Neural-network predictions for real and hypothetical materials (not first-principles results).

Task: estimate the ML-r2SCAN shifted to the HSE06 gap result for AlTaO4 (I4/m, tetragonal).
Answer: linear absorption coefficient (direct transitions, 589 nm) 0.0 per μm

Task: estimate the ML-r2SCAN+U+rVV10 shifted to the HSE06 gap result for NaTiF6 (P-1, triclinic).
Answer: linear absorption coefficient (direct transitions, 589 nm) 0.0 per μm